Estimates, from a fitted model

Worth remembering: MgMn6Si6 has an ML-estimated characteristic Debye temperature of 647 K.